Values estimated by a neural network for possibly hypothetical materials (not calculations).

With ML-DFT (r2SCAN), we obtain for Ag₃Pt₉B₅ (P-62m, no. 189) a plasma frequency ωp of 4.00 eV.
Calculations on Ga₁₂ZnCa₃ (P4/mmm, no. 123) with ML-DFT (r2SCAN) yield a plasma frequency ωp of 6.14 eV.
Calculations on Ba5LaPd4 (C2/m) with ML-DFT (r2SCAN) yield a plasma frequency ωp of 2.15 eV.
Calculations on Ir₂Zr₂MgCa₄ (F-43m, no. 216) with ML-DFT (r2SCAN) yield a plasma frequency ωp of 2.09 eV.
With ML-DFT (r2SCAN), we obtain for Cu₃Zn₇Mg₂₅ (I2₁3, no. 199) a plasma frequency ωp of 4.19 eV.
With ML-DFT (r2SCAN), we obtain for Lu4In4Si2Ge2Bi3As3 (R3m) a plasma frequency ωp of 2.32 eV.
With ML-DFT (r2SCAN), we obtain for GaSc₃S₂ (Immm, no. 71) a plasma frequency ωp of 2.94 eV.
With ML-DFT (r2SCAN), we obtain for Cu₂Ga₂Mg₂La₃ (C2/m, no. 12) a plasma frequency ωp of 2.52 eV.
With ML-DFT (r2SCAN), we obtain for ScCuIn5 (P4/mmm) a plasma frequency ωp of 5.59 eV.
With ML-DFT (r2SCAN), we obtain for SnCuV₆MnSe₁₁ (P-6m2, no. 187) a plasma frequency ωp of 1.32 eV.
With ML-DFT (r2SCAN), we obtain for Fe₂V₂U₉Sm₁₂Ge₁₄ (R-3, no. 148) a plasma frequency ωp of 1.16 eV.
With ML-DFT (r2SCAN), we obtain for Ni₂Co (C2/m, no. 12) a plasma frequency ωp of 6.55 eV.
Calculations on Ga₂Li₃ (R-3m, no. 166) with ML-DFT (r2SCAN) yield a plasma frequency ωp of 5.76 eV.
Calculations on BaSr3YInTe (P-6) with ML-DFT (r2SCAN) yield a plasma frequency ωp of 1.32 eV.
Calculations on Al₃NiNb₂ (P6₃/mmc, no. 194) with ML-DFT (r2SCAN) yield a plasma frequency ωp of 2.89 eV.
With ML-DFT (r2SCAN), we obtain for Co₅Li (P6/mmm, no. 191) a plasma frequency ωp of 5.97 eV.
Calculations on Y₄MnCo₈B₈Pd₃ (P6/mmm, no. 191) with ML-DFT (r2SCAN) yield a Drude plasma frequency calculated with r2SCAN of 2.67 eV.
Calculations on Co₁₃Th₃B₂ (P6/mmm, no. 191) with ML-DFT (r2SCAN) yield a plasma frequency ωp of 2.56 eV.
Calculations on NbYC₂ (I4₁/amd, no. 141) with ML-r2SCAN, from the Fermi surface yield a ⟨ħω_p⟩ of 2.96 eV.
Calculations on ZnAgRh₂Sc₄ (C2/m, no. 12) with ML-DFT (r2SCAN) yield a plasma frequency ωp of 4.35 eV.
With ML-DFT (r2SCAN), we obtain for AlGa₂Ti₃ (Pmma, no. 51) a plasma frequency ωp of 3.60 eV.
Calculations on Er2Zr5Al3In4Pt2 (P4/mmm) with ML-DFT (r2SCAN) yield a plasma frequency ωp of 2.63 eV.
Calculations on Sn₃ZnPt₄Ba₂ (P-4m2, no. 115) with ML-DFT (r2SCAN) yield a plasma frequency ωp of 4.16 eV.
With ML-DFT (r2SCAN), we obtain for Ga₅Nb₄Si₁₅C (P1, no. 1) a plasma frequency ωp of 2.42 eV.